Estimates, from a fitted model

# ML-estimated Debye characteristic temperature [kelvin]; ML-estimated bulk modulus [GPa]; ML-estimated formation enthalpy [eV per atom]; ML-estimated mean atomic volume [Å³ per atom]
Hf3 O4 is 418 200 -3.21 12.15
Ho1 Nb1 Zr1 is 207 78 -0.05 23.8
Rh1 Sn8 Y2 is 226 69 -0.53 24.5
Ca0.3Cd0.7F2 is 352 90 -2.98 13.23
Ni4Sb9.06Sn2.94 is 236 80 -0.22 22.7
LaCo0.98Cu0.02AsO (P4/nmm) is 337 100 -1.96 17.39